Machine-learning estimates (not simulated directly)

| compound | space group | functional | elastic tensor component C13 [GPa] |
|---|---|---|---|
| lithium plutonium oxide (LiPu4O12) | No. 12 | ML-DFT-r2SCAN | 66 |